These calculated values have been blurred a little, so none is exact

We ran approximate HSE06 on Hf on the Al sublattice with the Si-on-Al substitution as its nearest neighbour in alpha-Al2O3 (remark: Hf_Al–Si_Al(-4) can rearrange into a lower defect; some electrons of Hf_Al–Si_Al(-4) may be the host's own) and found that its ε(-2/-4) referenced to the valence band edge is 7.75 eV. When Al occupying one Si site and Al at a site normally held by Si on neighbouring sites in sinoite (Si2N2O) is calculated with approximate HSE06, the reaction energy gain for Al_Si(0) + Al_Si(0) → Al_Si–Al_Si(0) is 0.12 eV. When Pt_Mo + V_Mo complex in Mo [Im-3m] (bcc) is calculated with approximate r2SCAN, the migration barrier (in all three dimensions) is 1.23 eV. When the V_Si-H_i complex in SiGe, ordered as zinc blende (the real alloy is random) is calculated with approximate HSE06, the reaction energy gain for v_Si(0) + H_i(-1) → v_Si–H_i(-1) is 2.17 eV. When Cu on interstitial sites with charge +1 in hafnon, HfSiO4 is calculated with approximate HSE06, the migration energy (along [0 0 1]) is 0.19 eV. We ran approximate HSE06 on one H atom in an interstitial position immediately neighbouring F substituting for O in ZrSiO4 [I41/amd] and found that its thermodynamic -1/-2 level above the valence band is 6.07 eV. We ran approximate HSE06 on the Mg_Hf substitutional defect next to a vacancy left by a missing O atom in polar orthorhombic HfO2 and found that its fixed-charge binding energy (q = -2) is 0.1 eV. When Li in interstitial configuration with charge +1 in ZnS (zinc-blende) is calculated with approximate r2SCAN, the rate-limiting migration barrier (in all three dimensions) is 0.41 eV.